Estimates for ideal, clean interfaces

BiTi8O7(010) grown on LaSe(100) by ML-estimated r2SCAN+rVV10 -> work of separation 1.55 J/m²
Fm-3m Ac(100) on P63/mmc WSe2(0001) by ML-estimated r2SCAN+rVV10 (remark: this method failed a lab check: work of separation) -> work of separation 0.99 J/m²
TaP(001) grown on cubic GaN(110) by ML-estimated r2SCAN+rVV10 (remark: this method failed a lab check: work of separation) -> work of separation 3.68 J/m²
TiCoSb(100) grown on SrSnO3(010) by ML-estimated r2SCAN+rVV10 -> work of separation 2.3 J/m²
Fddd TiGe2(111) on C2221 BaNb2O6(001) by ML-estimated r2SCAN+rVV10 (remark: this method failed a lab check: work of separation) -> work of separation 0.68 J/m²
TmAu(100) grown on Nb3Au(110) by ML-estimated r2SCAN+rVV10 -> work of separation 3.7 J/m²
Hf3Ge2(110) grown on TiSi2(010) [Cmcm] by ML-estimated r2SCAN+rVV10 -> work of separation 3.62 J/m²
Ia-3 AgSbF6(100) on Pnma PbBr2(100) by ML-estimated r2SCAN+rVV10 -> work of separation 0.33 J/m²
YB12(111) grown on MgB9N(0001) by ML-estimated r2SCAN+rVV10 (remark: this method failed a lab check: work of separation) -> work of separation 5.68 J/m²
Ia-3 Dy2O3(110) on Ia-3 Tm2O3(110) by ML-estimated r2SCAN+rVV10 -> work of separation 2.94 J/m²
TiN(001)/SrVO3(110) (cubic perovskite structure) by ML-estimated r2SCAN+rVV10 (remark: this method has passed no lab check, and failed one on pairs that react) -> work of separation 1.32 J/m²
TiAl(110) grown on CsCl(100) by ML-estimated r2SCAN+rVV10 (remark: this method failed a lab check: work of separation) -> work of separation 0.59 J/m²
WC(11-20) grown on RhTe(10-10) by ML-estimated r2SCAN+rVV10 -> work of separation 1.89 J/m²
Ir(111)/SrMoO4(112) (scheelite structure) by ML-estimated r2SCAN+rVV10 (remark: this method failed a lab check: a work of adhesion's change between two substrates) -> work of separation 0.82 J/m²
α-W(100) grown on TmIn3(110) by ML-estimated r2SCAN+rVV10 -> work of separation 3.34 J/m²
La2Zr2O7(110) grown on cubic ZnS(110) by ML-estimated r2SCAN+rVV10 -> work of separation 0.78 J/m²